Estimated by a model fitted to DFT

zinc-blende GaAs (F-43m), Li atom at an interstitial site beside substitutional Al on the Ga sublattice
functional: estimated HSE06
binding energy evaluated at the valence band's top: -0.06 eV

α-Al2O3, P at an Al site beside Hf replacing an Al atom
functional: surrogate HSE06
pair binding energy at total charge -1: 2.31 eV

zinc-blende InP (F-43m), nearest-neighbor pair of scandium at an indium site and an arsenic atom occupying an indium site
functional: estimated HSE06
binding energy of the 0 complex: 0.12 eV

3C-SiC (F-43m), O at a site normally held by Si directly beside the B-on-C substitution
functional: ML-HSE06
binding energy of the 0 complex: 2.2 eV

fluorite CaF2, Cl at a F site next to N replacing a F atom
functional: ML-HSE06
binding energy of the complex formed via Cl_F(+2) + N_F(+3) → Cl_F–N_F(+5): -0.49 eV

monoclinic HfO2 (P21/c), complex of Be replacing a Hf atom and a Ti atom occupying a Hf site
functional: ML-HSE06
binding energy (positive if they attract) (between neutral defects): 0.44 eV

rutile GeO2 (P42/mnm), Cl on O's site next to interstitial Cu
functional: estimated HSE06
binding energy with pair and constituents neutral: 0.32 eV

cubic CdTe, C on Te's site next to interstitial Na
functional: ML-HSE06
binding energy (positive if they attract) (between neutral defects): 1.39 eV